Estimates, from a fitted model

For each compound: ML-estimated highest phonon frequency [cm⁻¹]; ML-estimated room-temperature thermal conductivity [W m⁻¹ K⁻¹]; ML-estimated linear thermal expansion coefficient [×10⁻⁶ K⁻¹]; ML-estimated bulk modulus [gigapascals]; ML-estimated Debye temperature [kelvins]
praseodymium calcium fluoride (PrCaF$_{3}$) | 407 2.90 16.5 67 353
copper aluminum cerium sulfide (CuAl$_{0.9}$Ce$_{0.1}$S$_{2}$) (R$\bar{3}$m, rhombohedral) | 472 1.62 9.1 79 344
K0.02Rb1.98Ti3Bi2O10 (I4/mmm) | 824 1.30 10.5 78 349
RbMgAsO$_{4}$ | 924 2.10 17.2 43.1 340
platinum europium boride (Pt$_{0.81}$Eu$_{0.19}$B$_{6}$) | 1225 23.0 5.2 213 635
GaClSe$_{2}$ | 342 1.58 22.3 21.1 179
Hf0.6Zr0.4SiO4 | 1031 9.9 3.3 237 641
HoP$_{0.08}$As$_{0.92}$O$_{4}$ (I4$_{1}$/amd, tetragonal) | 930 8.1 5.5 144 445
Ca2SrSO6 | 1084 1.98 13.9 86 443
Ca3AlSb3 | 304 1.52 14.6 41.2 253
Cu2TeCl6 | 314 0.77 22.8 21.9 182
Ho3Se5 | 205 1.63 12.1 70 237
TlBi$_{2}$ClO$_{4}$ | 527 1.60 14.3 72 232
magnesium mercury chloride (MgHg$_{2}$Cl$_{6}$) | 365 0.71 31.2 17.5 144
V$_{2}$HO$_{5}$ (Cmcm, orthorhombic) | 2173 2.72 14.4 55 440
EuFe$_{3}$(BO$_{3}$)$_{4}$ | 1325 6.2 6.9 165 535
vanadium titanium cadmium oxide (V$_{0.06}$Ti$_{0.94}$CdO$_{3}$) | 730 3.33 8.8 174 462
hafnium tin oxide (Hf$_{0.05}$Sn$_{0.95}$O$_{2}$) | 790 51 3.9 212 546
strontium calcium tantalum oxide (Sr$_{3}$CaTa$_{2}$O$_{9}$) | 848 2.33 9.3 126 428
lanthanum zirconium oxide (La$_{0.21}$Zr$_{0.79}$O$_{2}$) | 759 2.40 8.7 161 517
samarium gallium germanide (SmGaGe) | 241 2.58 14.0 80 339
cadmium mercury telluride (Cd$_{0.14}$Hg$_{0.86}$Te) | 154 0.85 5.3 43.1 138
PrHO | 1070 3.15 12.0 96 380
InO$_{3}$Ti | 734 5.7 7.6 102 389
Si0.92P0.08 | 550 21.0 3.7 89 578
Sn$_{2}$TeSe$_{3}$S$_{4}$ | 349 1.06 15.5 29.4 195
LiAs0.94P0.06F6 | 738 3.48 29.1 16.1 310
Ba$_{2}$NaClO$_{6}$ | 843 1.88 25.6 72 363
Li$_{2}$FeS$_{2}$I | 457 1.97 22.3 25.5 231
BaMg$_{2}$S$_{2}$O | 502 2.27 13.4 66 363
Br$_{4}$GePd | 306 1.01 23.4 13.7 135
NaBr$_{0.91}$Cl$_{0.09}$ | 160 1.95 42.2 21.2 225